# A fitted model's guesses for known or invented materials

NbSe2/ML MoS2 | ML-r2SCAN+rVV10 with HSE06 band edges (remark: this method failed a lab check) | electron barrier: 1.42 eV
FeCrB(131) slab in Fmmm | an ML model of the study of adsorption in HSE06+D4 (starting from r2SCAN's structures) | adsorption energy of O by HSE06+D4: -1.60 eV
amorphous La0.92Sr0.08O0.64N0.55 | ML-r2SCAN+rVV10 (remark: a learned potential made the glass) | Young's modulus: 62 GPa
Ge/In0.25Ga0.75As0.25Sb0.75 interface, coherently strained to (001)-oriented In0.75Al0.25P | ML-HSE06 + SOC (remark: this method failed a lab check) | electron barrier from the first layer into the second: 0.25 eV